ML-r²SCAN gives La₂₁Mg₂₁Al₈Rh₁₄W₂ in #6 a reflectance at 650 nm of 58.5 %.